Surrogate-model predictions for known or invented materials (not first-principles results)

Calculations on the (100) surface of BiIrTe in P213 (from the bulk band edges) with ML-r²SCAN yield an E_vac − E_CBM of 4.26 eV.
Calculations on the (111) surface of calcium fluorobromide (CaBrF) in P4/nmm (from the bulk band edges) with ML-r²SCAN yield an E_vac − E_CBM of 1.50 eV.
With ML-r²SCAN, we obtain for the (21-2) surface of Gd2Bi2TeWO12 in Pc (from the bulk band edges) an E_vac − E_CBM of 3.64 eV.
Calculations on the FeAs3Cl11 (021) surface in C2/c (from the bulk band edges) with ML-HSE yield an E_vac − E_CBM of 3.57 eV.
Calculations on the Sr3Al3Cu3P7O28 (110) surface in C222_1 (from the bulk band edges) with ML-r²SCAN yield an E_vac − E_CBM of 5.44 eV.
Calculations on the GaNb3O9 (010) surface in Pmc2_1 (from the bulk band edges) with ML-HSE yield an E_vac − E_CBM of 5.02 eV.
With ML-r²SCAN, we obtain for the FrBF4 (100) surface in Pnma (from the bulk band edges) an E_vac − E_CBM of 0.72 eV.
With ML-HSE, we obtain for the SrSiN2 (10-11) surface in R-3m (from the bulk band edges) an E_vac − E_CBM of -0.21 eV.
With ML-HSE, we obtain for the Al2SiTe (101) surface in I-42d (from the bulk band edges) an E_vac − E_CBM of 3.62 eV.
With ML-r²SCAN, we obtain for the (131) surface of Hg2IrO4 in Fddd (from the bulk band edges) an E_vac − E_CBM of 5.29 eV.
With ML-HSE, we obtain for the SrAgSb (10-10) surface in P6_3mc (from the bulk band edges) an E_vac − E_CBM of 2.24 eV.
With ML-r²SCAN, we obtain for the (111) surface of terbium(III) oxide (Tb2O3) in Fdd2 (from the bulk band edges) (remark: 4f levels left out) an E_vac − E_CBM of 1.69 eV.